crystal  theory  Schottky barrier Φ_n [eV]
In(101)/KCl(001) interface  ML-r2SCAN+rVV10 with HSE06 band edges  2.68
La(001)/SrO(001) interface  ML-r2SCAN+rVV10 with HSE06 band edges  0.60
Re(0001)/ThO2(110) interface  ML-r2SCAN+rVV10 with HSE06 band edges  2.77
Ni(001) on NaF(110) (rock salt structure)  ML-r2SCAN+rVV10 with HSE06 band edges  3.16
W(110)/PbWO4(001) interface  ML-r2SCAN+rVV10 with HSE06 band edges  1.51
TiAl(101) on ZrO2-ended BaZrO3(001) (cubic perovskite structure)  ML-r2SCAN+rVV10 with HSE06 band edges  0.91
NiAl(110) on La-ended La2SiO5(010) (X1 oxyorthosilicate structure)  ML-r2SCAN+rVV10 with HSE06 band edges  2.22
Pt3Sn(111) on CaO(110) (rock salt structure)  ML-r2SCAN+rVV10 with HSE06 band edges  2.53
Ni(001)/BaO-terminated BaSnO3(001) interface  ML-r2SCAN+rVV10 with HSE06 band edges  -0.28
Bi(0001)/TeO2(101) interface  ML-r2SCAN+rVV10 with HSE06 band edges  1.50
Fe(110)/KBr(001) interface  ML-r2SCAN+rVV10 with HSE06 band edges  1.86
Co(0001)/AlF3(10−10) interface  ML-r2SCAN+rVV10 with HSE06 band edges  2.87